Rough figures, taken from calculations and perturbed at random.

Approximate HSE06 hybrid DFT predicts the barrier to migration along the (0 1 0) plane for He migration by the interstitial mechanism in HfZrO4 (Pc, ordered ferroelectric, charge 0) to be 1.13 eV.
The entry for a thallium/germanium(110) Schottky contact records the approximate r2SCAN with HSE06 band edges n-type Schottky barrier as about 0.82 eV.
The approximate HSE06 hybrid DFT data give the complex binding energy for neutral defects (> 0 is attractive) for Sn-site Y neighboring Sn-site K in romarchite (SnO) as 0.5 eV.
The segregation energy from bulk Si that approximate HSE06 hybrid DFT assigns to an interfacial C_Ge or C_Si defect in the Si$_{0.5}$Ge$_{0.5}$/Si(110) heterostructure (sheet concentration of 1.19×10¹⁴ atoms/cm²) (remark: the alloy is an ordered stand-in) is about -0.08 eV.
For indium occupying the silicon site at the interface of GaP grown on (001)-oriented silicon (sheet concentration of 1.69×10¹⁴ atoms/cm²), the segregation energy from bulk Si at the approximate r2SCAN meta-GGA level of theory is -0.88 eV.
We report the approximate HSE06 hybrid DFT total energy with the impurity replacing Ge in the interior of Ge minus that with it at the main interface site for carbon occupying the germanium site at the interface of GaAs grown on (001)-oriented germanium (sheet concentration of 1.55×10¹⁴ atoms/cm²) as about 0.31 eV.
In this work, the ΔE$_{v}$ (first layer relative to the second layer) for the interface of In$_{x}$Ga$_{1-x}$As (x = 0.5625) with indium phosphide, strained to InP (001) at the approximate HSE06 + SOC level is 0.4 eV.
In approximate HSE06 hybrid DFT, the partitioning energy (bulk In$_{0.5}$Al$_{0.5}$As minus bulk In$_{0.5}$Ga$_{0.5}$As) associated with F_i at the In$_{0.5}$Al$_{0.5}$As/In$_{0.5}$Ga$_{0.5}$As(001) heterointerface (sheet concentration of 1.44×10¹⁴ atoms/cm²) is about -0.67 eV.
Note that the approximate r2SCAN meta-GGA E(d = 4.22 Å) − E(nearest pair) for q = -2 (lowest found) for Hf-site Zr neighboring O-site C in HfO$_{2}$ (Pca2$_{1}$) is about 0.25 eV.
Checked the approximate r2SCAN meta-GGA vacancy formation energy E$_{f}$ for the Ta–vacancy pair moving on the Ru sublattice in Ru and got about 2.7 eV.
Checked the approximate HSE06 hybrid DFT charge-state transition level (0/2-) under the CBM for Ga on Sn's site next to N on O's site in alpha-SnO (P4/nmm) and got 0.03 eV.
Approximate HSE06 hybrid DFT 3D migration energy barrier E$_{m}$ for Au migration by the interstitial mechanism in BN (F-43m, zinc-blende, charge +1): about 3.16 eV.
The approximate r2SCAN meta-GGA result for the energy of the Sb-site substitutional defect in the first atomic layer on the GaSb side, relative to the primary interface site of Te_Sb at the InAs/GaSb(001) interface (sheet concentration of 1.33×10¹⁴ atoms/cm²) is 0.05 eV.
If approximate HSE06 hybrid DFT is used for O on a lattice site neighboring N on a lattice site in C (Fd-3m), the resulting complex binding energy for N$_\text{C}^{×}$ + O$_\text{C}^{×}$ -> (N$_\text{C}$–O$_\text{C}$)$^{×}$ (> 0 is attractive) is about 4.6 eV.
Density functional theory with approximate HSE06 + SOC puts the ΔE$_{c}$ (second layer relative to the first layer) for In0.875Ga0.125As0.25P0.75/In0.25Al0.75P0.625Sb0.375 on InP(001) at about 0.7 eV.
Based on approximate HSE06 + SOC, the electron barrier height shift for B substituting for Si in the amorphous Ti$_{0.50}$(Si,Ge)0.50 contact film on Si$_{0.5}$Ge$_{0.5}$ (site 4 with 3 Ti, 1 Ge and 2 Si neighbors, wide sample 9) is estimated at 0.05 eV.
Going by approximate HSE06 hybrid DFT, the highest transition state energy for dopant hopping for the Al–vacancy pair moving on the Zr sublattice in ZrO$_{2}$ (P2$_{1}$/c, monoclinic, charge state -5) (remark: The guest and the vacancy have formal charges of one sign, so they may repel, and be kept together only by the definition) should be about 1.25 eV.
Q: What is the approximate HSE06 hybrid DFT complex binding energy for E$_{F}$ at the CBM (> 0 is attractive) for Hf-site Sr neighboring Hf-site Al in ordered Hf$_{0.5}$Zr$_{0.5}$O$_{2}$ (Pc, ordered alloy structure)? A: -0.03 eV.
